ThCr2Si2-type Ir2YSi2 was studied in ML-r2SCAN, where its resistivity ρ at 300 K equals 17.4 μΩ-cm.

Rh6SnZr2La15 (space group #72) was studied in ML-r2SCAN, where its G-modulus equals 14.6 GPa.

Within an ML model of a dielectric-dependent hybrid + SOC, the PbSn0.5Ti0.5O3/KNbO3 heterojunction, pseudomorphic on BaZr0.75Sn0.25O3(001) (remark: this method failed a lab check) is found to have a conduction band offset (KNbO3 relative to PbSn0.5Ti0.5O3) of -0.82 eV.

Within ML-r2SCAN, WNiLaNaO6 (space group #11) (remark: without LO-TO splitting) is found to have a highest phonon wavenumber at q = 0 (without LO–TO splitting) of 851 cm-1.